Surrogate-model predictions for possibly hypothetical materials (not simulated directly):

According to ML-DFT-r2SCAN, amorphous Sb46Ge16S31Se7 (remark: a learned potential made the glass) has a total dielectric constant (electronic + ionic) of 25.5.
According to ML-DFT-r2SCAN, amorphous Zn60Si27Hf13 oxide (remark: a learned potential made the glass) has a total dielectric constant (electronic + ionic) of 10.9.
According to ML-DFT-r2SCAN, amorphous B51Hf25Sc24 oxynitride with 11% N (remark: a learned potential made the glass) has a total dielectric constant (electronic + ionic) of 11.5.
According to ML-DFT-r2SCAN, a-(Hf0.75Te0.25)O2 (remark: a learned potential made the glass) has a total dielectric constant (electronic + ionic) of 18.1.